Machine-learning estimates, not calculations

- o-HfO2 (space group Pca21, No. 29), substitutional Mo on the Hf site next to H at an interstitial site (Mo_Hf–H_i): surrogate HSE (remark: shallow levels aren't counted) ε(+/-) − Ev 3.96 eV
- h-BN (space group P63/mmc, No. 194), antisite N on the B sublattice next to substitutional Sr on the B site (N_B–Sr_B): ML-HSE pairing energy ((N_B–Sr_B) (q = 0) formed from N_B (q = 0) + Sr_B (q = 0), > 0 is attractive) 2.67 eV
- 4H-SiC, substitutional Sb on the Si site next to a native C interstitial (Sb_Si–C_i): ML-estimated HSE pairing energy ((Sb_Si–C_i) (q = -1) formed from Sb_Si (q = +1) + C_i (q = -2), > 0 is attractive) 1.08 eV
- sapphire (Al2O3), substitutional C on the Al site next to substitutional Re on the Al site (C_Al–Re_Al): ML-HSE pairing energy ((C_Al–Re_Al) (q = +4) formed from C_Al (q = +1) + Re_Al (q = +3), > 0 is attractive) 0.13 eV
- CdTe, Sn–vacancy pair moving on the Cd sublattice, q=0: surrogate r²SCAN migration barrier 1.48 eV
- quartz (SiO2) (space group P3221, No. 154), substitutional Li on the Si site next to Na at an interstitial site (Li_Si–Na_i): estimated HSE pairing energy (neutral defects, > 0 is attractive) 7.51 eV
- Si, substitutional Sb next to Cu at an interstitial site (Sb_Si–Cu_i): ML-estimated HSE (remark: shallow levels aren't counted) ε(+/0) − Ev 0.89 eV
- monoclinic ZrO2, substitutional Cl on the O site next to substitutional W on the Zr site (Cl_O–W_Zr): ML-predicted HSE (remark: shallow levels aren't counted) Ec − ε(-/2-) 0.21 eV
- wurtzite GaN (space group P63mc), In on Ga's site next to a vacancy of Ga: surrogate HSE pairing energy (Fermi energy at the valence band edge, > 0 is attractive) 0.08 eV
- sinoite (Si2N2O), substitutional W on the Si site next to K at an interstitial site (W_Si–K_i): ML-HSE pairing energy ((W_Si–K_i) (q = -1) formed from W_Si (q = 0) + K_i (q = -1), > 0 is attractive) 2.02 eV
- zinc-blende GaAs (space group F-43m), F on As's site next to W on Ga's site: ML-estimated HSE pairing energy (Fermi energy at the valence band edge, > 0 is attractive) -0.42 eV
- ZrSiO4 (space group I41/amd, No. 141), Li at an interstitial site next to vanadium at an interstitial site: ML-HSE (remark: shallow levels aren't counted) Ec − ε(0/-) 0.65 eV
- anatase TiO2, substitutional La on the Ti site next to Cu at an interstitial site (La_Ti–Cu_i): ML-predicted HSE pairing energy ((La_Ti–Cu_i) (q = +3) formed from La_Ti (q = +1) + Cu_i (q = +2), > 0 is attractive) -0.06 eV
- monoclinic Ga2O3, substitutional Mo on the Ga site next to Cu at an interstitial site (Mo_Ga–Cu_i): ML-HSE pairing energy (Fermi energy at mid-gap, > 0 is attractive) -0.11 eV
- cubic Sc2O3, Cl at an interstitial site next to K at an interstitial site (Cl_i–K_i): ML-HSE pairing energy (neutral defects, > 0 is attractive) 2.22 eV
- zinc-blende SiGe (space group F-43m), interstitial Co next to interstitial Cr, an ordered alloy: ML-predicted HSE (remark: shallow levels aren't counted) ε(+/0) − Ev 0.96 eV
- bixbyite In2O3 (space group Ia-3, No. 206), substitutional Li on the In site next to a native In interstitial (Li_In–In_i): estimated HSE (remark: shallow levels aren't counted) ε(2+/+) − Ev 0.19 eV
- Ge, substitutional Bi next to Na at an interstitial site (Bi_Ge–Na_i): ML-estimated HSE pairing energy (Fermi energy at mid-gap, > 0 is attractive) -0.26 eV
- InGaZnO4 (space group P2/m, No. 10), substitutional W on the In site next to N at an interstitial site (W_In–N_i), modeled as an ordered alloy: ML-HSE pairing energy (Fermi energy at the conduction band edge, > 0 is attractive) 1.41 eV
- ZnO, substitutional Ag on the Zn site next to an O vacancy (Ag_Zn–V_O): ML-HSE (remark: shallow levels aren't counted) ε(2+/+) − Ev 0.17 eV
- zinc-blende GaP (space group F-43m), C on P's site next to Sn on Ga's site: ML-estimated HSE pairing energy (Fermi energy at mid-gap, > 0 is attractive) 0.59 eV